Calculated results with some random noise added

According to approximate HSE06, the H–O complex (H_i–O_i) in monoclinic HfO2 (P2_1/c, monoclinic) has a (2+/+) double donor level above the valence band of 0.18 eV.